Estimates, from a fitted model

Columns: ML-estimated atomic volume [Å³ per atom]; ML-estimated linear thermal expansion coefficient [10⁻⁶/K]; ML-estimated thermal conductivity k [W/(m K)]; ML-estimated formation enthalpy [eV/atom]; ML-estimated Young modulus [GPa]
Pt₁₅Na = 15.57 8.6 44.0 -0.01 187
HgNd2Se4 (I-43d) = 27.1 10.6 0.87 -1.60 60
GaAs(OF)2 (C2/c) = 13.93 20.6 2.04 -2.10 53
Si₂I₂O₃ = 24.3 17.9 2.38 -2.13 30.7
Rb3Zr6BeF15 = 15.97 18.0 1.76 -3.24 76
AgTeO₄ = 12.60 11.6 4.60 -0.74 87
MnH₆N₁₀O = 10.36 26.0 2.17 -0.02 24.6
Sn₃Co₃O (Fd-3m) = 15.32 12.5 2.17 -0.42 171
CuLaP₂O₇Br = 14.08 10.2 2.59 -2.53 80
ErNO4 = 11.81 14.3 3.62 -1.80 91
Ta₄Ni₃ = 14.67 8.5 12.3 -0.25 263
ErSc8AgS2 = 21.8 12.2 1.69 -0.81 98
Ca2Ti2MnHO9 (P21/m) = 11.21 10.9 1.86 -2.83 152
LiP₂Pd₃Cl₃ = 19.41 17.5 2.09 -0.84 46.5
Ho₄N₄H₅ (C2/m) = 11.20 11.6 4.82 -1.24 154
ScTaAl = 19.15 9.1 17.7 -0.33 154
C₁₂H₂₈BrO = 8.64 32.6 2.75 -0.15 11.9
AlNaSbO₄F = 11.41 10.5 4.42 -2.55 159
ErV₀.₉₅Mo₀.₀₅Ge₃ = 17.73 12.3 2.44 -0.54 168
KGeAsS₅ = 25.5 23.0 1.23 -0.60 27.5
NaSrAsF₄ = 16.48 24.1 0.96 -2.93 46.8
NiCd₂P₂O₈ = 11.82 9.8 2.54 -2.10 110
CaGa5 = 20.1 17.7 21.8 -0.30 69
HoInNi4 = 14.43 12.8 15.9 -0.43 152